Properties predicted by machine learning for possibly hypothetical materials.

We ran ML-r2SCAN on Ag6As3CaSi (P-6m2, #187) and found that its imaginary part of the dielectric constant at a wavelength of 633 nm is 15.1.
We ran ML-r2SCAN+U on BaCoCuO4 (Imma, #74) and found that its m*_DOS,h is 4.1 mₑ.
We ran ML-r2SCAN on PrPdGe2 (Immm) and found that its interband contribution to ε_2 at 0.75 eV is 34.8.
When Ag3Al4Ca2Ge2 (Cmmm, #65) is calculated with ML-r2SCAN, the ρλ product along the best axis is 14.4 ×10⁻¹⁶ Ω m².
When AcCs2NpSe4 (R3c, #161) is calculated with ML-r2SCAN+rVV10, the predicted electronic band gap E_g with SOC included is 0.90 eV.
We ran ML-r2SCAN with spin–orbit coupling on F3IO (P212121, #19) and found that its α (VB spin splitting) is 0.1104 eV Å.
When CaLa2HfP4 (P2/m) is calculated with ML-r2SCAN, the imaginary part of the dielectric constant at a wavelength of 633 nm is 10.7.
We ran ML-r2SCAN on Ba2O6SSr (R-3, #148) and found that its Fröhlich coupling constant α for holes is 7.2.